Surrogate-model predictions

Calculations on a Cu interstitial next to a Cu interstitial in diamond-cubic Ge in Fd-3m with ML-DFT-HSE06 yield a binding energy (positive if they attract) (Fermi level at mid-gap) of -0.13 eV. With surrogate DFT-r2SCAN, we obtain for interstitial O (O_i) diffusion in 3C-SiC (q=+2) a migration barrier of 3.39 eV. With ML-DFT-HSE06, we obtain for a F interstitial next to a Na interstitial in alpha-GaN a binding energy (positive if they attract) (Fermi level at mid-gap) of 0.85 eV. With ML-DFT-HSE06, we obtain for an O monovacancy next to a F interstitial in m-ZrO2 (remark: shallow levels aren't counted) a transition level above valence band (+1/0) of 4.18 eV. With ML-DFT-HSE06, we obtain for interstitial Zr (Zr_i) diffusion in wurtzite ZnO (q=+2) a migration barrier of 1.26 eV. With ML-predicted DFT-r2SCAN, we obtain for migration of the Nb_N–V_N pair in rock salt TiN a migration barrier of 3.75 eV. Calculations on an Al atom occupying a Zn lattice site next to a P atom occupying a Zn lattice site in InGaZnO4 in P2/m (ordered arrangement of the alloy atoms) with estimated DFT-HSE06 yield a binding energy (positive if they attract) (Al_Zn(+1) + P_Zn(+3) → Al_Zn–P_Zn(+4)) of -0.82 eV. With ML-predicted DFT-HSE06, we obtain for a Ga atom occupying a Ca lattice site next to a C interstitial in fluorite CaF2 a binding energy (positive if they attract) (Ga_Ca(-2) + C_i(-1) → Ga_Ca–C_i(-3)) of 0.81 eV. Calculations on migration of the As_Sc–V_Sc pair in bixbyite Sc2O3 (q=-1) with ML-predicted DFT-r2SCAN yield a migration barrier of 2.63 eV. With surrogate DFT-HSE06, we obtain for a substitutional S atom next to a N interstitial in diamond (C) a binding energy (positive if they attract) (Fermi level at mid-gap) of 3.43 eV. Calculations on a Ga atom occupying a Si lattice site next to a K atom occupying a Si lattice site in quartz (SiO2) in P3_221 with ML-estimated DFT-HSE06 yield a binding energy (positive if they attract) (Ga_Si(-1) + K_Si(-2) → Ga_Si–K_Si(-3)) of -0.72 eV. With surrogate DFT-HSE06, we obtain for a Ca atom occupying a Cu lattice site next to a Ni interstitial in cuprite (Cu2O) a binding energy (positive if they attract) (Ca_Cu(+1) + Ni_i(+1) → Ca_Cu–Ni_i(+2)) of -0.33 eV.